Q: What does ML-r²SCAN+rVV10 give for C₁₃H₉CrY₄O₃ [Cc, no. 9]?
A: The stiffness coefficient c13 is 34 GPa.

Q: What does ML-DFT (r2SCAN) give for Ba6 Ga13 In15 Ni1 Sc4 [Pmmm, no. 47]?
A: The hyperbolic window width is 0.00 eV.

Q: What does ML-r²SCAN+rVV10 give for As1 Rh1 Se1 [Pca2₁, no. 29] (300 K)?
A: The median free path ℓ of the phonons that carry heat is 83 nm.

Task: estimate the ML-r²SCAN and r²SCAN+rVV10 result for Al2 In1 P3 [Cc, no. 9].
Answer: ionic dielectric constant 2.4

Task: estimate the ML-DFT (r2SCAN) result for Mo1 Ni3 [R-3m, no. 166].
Answer: ε2^inter(1 eV) 55

Q: What does ML-r²SCAN+rVV10 give for Dy1 Rb1 S2 [R-3m, no. 166]?
A: The Young's modulus of elasticity is 77 GPa.

Task: estimate the ML-DFT (r2SCAN) result for Ca3 Fe2 Hf3 La1 Nb1 [C2/c, no. 15].
Answer: density of states at the Fermi level 0.8 per eV per atom

Q: What does ML-DFT (r2SCAN) give for Lu3InS [P422]?
A: The lowest volume plasmon energy Ep is 14 eV.

Q: What does ML-DFT (r2SCAN) give for Sc4Cu2ZnGa [R-3m]?
A: The Debye temperature (ΘD) is 376 K.

Task: estimate the ML-DFT (r2SCAN) result for Ni11 Si4 Zr3 [P6₃/mmc, no. 194].
Answer: interband ε2 averaged over 800–2500 nm 48

Q: What does ML-DFT (r2SCAN) give for Be4 La1 N7 Ra1 Zr2 [P2₁, no. 4]?
A: The Debye temperature from the mean lattice vibrational frequency is 832 K.

Task: estimate the ML-r²SCAN + SOC result for Ag1 Cu1 H4 K2 [Fddd, no. 70].
Answer: linear spin-splitting coefficient of the conduction band 0.000 eV Å

Q: What does ML-DFT (r2SCAN) give for Lu15 Ta5 Ti24 W4 [Pm, no. 6]?
A: The solar energy absorption of an opaque layer is 41 %.

Q: What does ML-HSEsol give for Br6 Rb2 Sb1 [P4/mmm, no. 123]?
A: The magnetic moment per atom is 0.00 Bohr magnetons per atom.

Q: What does ML-DFT (r2SCAN) give for Mg5 Sn2 [Ibam, no. 72]?
A: The localized surface plasmon resonance quality factor −ε1/ε2 at 633 nm is 0.2.

Q: What does ML-r²SCAN+rVV10 with HSE06 band edges give for R-3m RbHoO2(10-14) on P63mc ZnO(11-20) (remark: 4f levels left out)?
A: The ΔEc (RbHoO₂ relative to ZnO) is 2.5 eV.